Values estimated by a neural network for materials that may not exist

Calculations on Ba substituting for Cs (BaCs) in CsLaZnTe3 [#63] (in the growth that favours it most) with ML-r2SCAN+rVV10 with HSE06 band edges (remark: further charges may be stable) yield a formation energy with Fermi level in mid gap of 0.46 eV.
With ML-r2SCAN+rVV10 with HSE06 band edges, we obtain for Li substituting for Zn (LiZn) in Zn3Ga2Se6 [#146] (in the growth that favours it most) (remark: further charges may be stable) a formation energy with Fermi level in mid gap of 0.21 eV.
With ML-r2SCAN with HSE06 band edges, we obtain for Fe substituting for Ga (FeGa) in chalcopyrite GaAlP2 (in the growth that favours it most) (remark: further charges may be stable) a formation energy with Fermi level in mid gap of 1.38 eV.
Calculations on Al substituting for Zr (AlZr) in zirconium oxysulfide [#198] (in the growth that favours it most) with ML-r2SCAN with HSE06 band edges (remark: further charges may be stable) yield a formation energy with Fermi level in mid gap of 1.99 eV.
With ML-r2SCAN with HSE06 band edges, we obtain for antisite Se on the Al sublattice (SeAl) in AgAl5Se8 [#216] (in the growth that favours it most) (remark: further charges may be stable) a formation energy with Fermi level in mid gap of 1.40 eV.
Calculations on N substituting for O (NO) in tricalcium tungstate [#148] (in the growth that favours it most) with ML-r2SCAN with HSE06 band edges (remark: further charges may be stable) yield a formation energy with Fermi level in mid gap of 2.11 eV.
With ML-r2SCAN with HSE06 band edges, we obtain for Sb substituting for Sn (SbSn) in pyrochlore lutetium stannate (in the growth that favours it most) (remark: further charges may be stable) a formation energy with Fermi level in mid gap of -0.86 eV.
With ML-r2SCAN with HSE06 band edges, we obtain for vanadium substituting for Nb in yttrium niobate [#88] (in the growth that favours it most) (remark: further charges may be stable) a formation energy with Fermi level in mid gap of 0.07 eV.
With ML-r2SCAN with HSE06 band edges, we obtain for a N-site vacancy (VN) in ScB3N4 [#8] (in the growth that favours it most) (remark: further charges may be stable) a formation energy with Fermi level in mid gap of 0.88 eV.
Calculations on interstitial H in CaSnTe2 [P4/nmm] with an ML model of the study of a defect (r2SCAN, against HSE06's band edges) (remark: further charges may be stable) yield a defect's formation energy in mid-gap, under the growth that favours it of 1.74 eV.
Calculations on antisite Hg on the Be sublattice (HgBe) in HgBe3Te4 [#31] (in the growth that favours it most) with ML-r2SCAN+rVV10 with HSE06 band edges (remark: further charges may be stable) yield a formation energy with Fermi level in mid gap of 0.16 eV.
Calculations on Cu substituting for Ca (CuCa) in Ca4SiN4 [#14] (in the growth that favours it most) with ML-r2SCAN with HSE06 band edges (remark: further charges may be stable) yield a formation energy with Fermi level in mid gap of 2.12 eV.